Within ML-r²SCAN+rVV10, Pnma YF3(010) on P-4m2 CdZnTe2(100) [zincblende (110)], fit 2 (remark: this method failed a lab check) is found to have a work of separation of 0.25 J/m². LiCu3Si in R3m, no. 160 was studied in ML-r²SCAN, where its shear modulus equals 47.5 GPa. Within ML-r²SCAN, Y2PtAuGa4 in Amm2, no. 38 is found to have a shear modulus of 61 GPa. P4mm BaTiO3(110) on I41/amd NbBO4(110) was studied in ML-r²SCAN+rVV10 with HSE06 band edges, where its valence offset (film less substrate) equals 0.02 eV. Within ML-r²SCAN, the TaMnRuIr(100) surface in F-43m, no. 216 is found to have a work function of 3.90 eV. ZrRu/AlGaN2 (10-10) was studied in ML-r²SCAN, where its interface energy equals 0.77 J/m². Sr3Pd2Au in P321, no. 150 was studied in ML-GGA-PBEsol, where its shear modulus equals 18.7 GPa. Hf4CuSi4/Ga2AsP (001) was studied in ML-r²SCAN with HSE06 band edges (remark: this method failed a lab check), where its electron barrier equals 0.94 eV. non-crystalline La0.38Ti0.31Si0.31O1.81 was studied in ML-r²SCAN (remark: a learned potential made the glass), where its static dielectric constant equals 17.2. Zr3Cu4Si2 on c-BN(110) was studied in ML-r²SCAN with HSE06 band edges (remark: this method failed a lab check), where its electron barrier equals 3.05 eV. Within ML-r²SCAN, Zr2Ti4In3 in Cm, no. 8 is found to have a formation energy of -0.24 eV/atom. Within ML-r²SCAN, a film of crystalline TaZr on a-HfO2 (remark: a learned potential made the glass; this method failed a lab check) is found to have an effective work function of 3.60 eV. Within ML-r²SCAN+U, CaMnAlO4 in Pc (at 300 K) is found to have an isotopically pure lattice thermal conductivity of 6.0 W/(m K). Nitrogen at the sulfur position in ZnIr2S5 in C2/m, no. 12 was studied in ML-HSE (remark: further charges may be stable), where its transition level above valence band (0/-1) equals 0.16 eV. Within ML-HSE, KBaScSi2O7 in P21/m is found to have an electronic permittivity of 2.91. Cu3Se2/BAs (001) was studied in ML-r²SCAN with HSE06 band edges (remark: this method failed a lab check), where its electron barrier equals 1.33 eV.